Output of a DFT surrogate for materials that may not exist (not calculations)

| Crystal | Space group | System | Functional | Remark | Result |
|---|---|---|---|---|---|
| TlCu3In7Te12I | R3, rhombohedral | - | ML-r2SCAN+rVV10 | - | estimated band gap 0.92 eV |
| amorphous Se-As-Si (23 at.% As and 5 at.% Si, balance Se) | - | - | ML-r2SCAN+D3 | a learned potential made the glass | estimated E_g (without band tails) 1.70 eV |
| Na2ZnSnTe4 | I-42m, tetragonal | - | ML-r2SCAN+rVV10 | - | shear modulus 10.3 GPa |
| Mg2GaIr3RhAu5 | Pm | - | ML-r²SCAN | - | E_form -0.25 eV atom⁻¹ |
| Tm2OSe2 | P21/c | - | ML-r²SCAN | - | static dielectric constant 17.3 |
| TiAl/GaN(10-10) contact | - | - | ML-r²SCAN | - | interfacial energy γ -0.27 J m-2 |
| dicobalt boride | Fddd, orthorhombic | (101) facet | ML-r²SCAN | - | surface formation energy 2.71 J m-2 |
| AuGa2/β-Ga2O3(-201) contact | - | - | ML-r²SCAN | - | interfacial energy γ 0.97 J m-2 |
| amorphous zinc silicon oxide (Zn0.85Si0.15O1.15) | - | - | ML-r2SCAN+rVV10 | a learned potential made the glass | mass per unit volume 4.94 g/cm3 |
| AgBTe2 | I-42d, tetragonal | neutral vacancy on the Te sublattice, Te-rich limit | ML-r2SCAN+rVV10 | - | formation enthalpy 2.03 eV |
| ordered CsCd0.25Hg0.75GaTe3 | Cmcm, orthorhombic | - | ML-r2SCAN+rVV10 | - | isotopically pure average lattice thermal conductivity at 300 K (r2SCAN, BTE) 0.300 W/(m K) |
| Ca(111) on YTaO4(−111) (M′-fergusonite structure) | - | - | ML-r2SCAN+rVV10 with HSE06 band edges | - | Schottky barrier to the conduction band 0.88 eV |